Machine-learning estimates, not calculations

We ran ML-predicted r²SCAN+rVV10 on Fm-3m Cu (110) on Cmcm Pd3S (001) and found that its work of separation is 2.94 J/m².
We ran ML-predicted r²SCAN+rVV10 on I4/mmm TiAl3 (101) on Pm-3m ScRh3 (111) and found that its work of separation is 4.2 J/m².